Properties predicted by machine learning for materials that may not exist (not simulated directly)

[ML-r2SCAN+rVV10] Sn2Co7Na2As8 [Pmmn]: density = 6.96 g/cm³